GaMg2AgTe2Se2 [P3m1, no. 156]; ML-GW (G0W0@HSE06); estimated bandgap: 0.9 eV